1. Mg2Ir3Sn (P-3m1, trigonal), interchange of one Mg atom and one Sn atom, charge: 0: ML-DFT (r2SCAN) total energy change on exchanging the positions of two nearby atoms 0.5 eV
2. ordered CrSb0.5As0.5 (I-42d, tetragonal), interchange of one As atom and one Sb atom, charge: 0: ML-r2SCAN+rVV10 total energy change on exchanging the positions of two nearby atoms 0.1 eV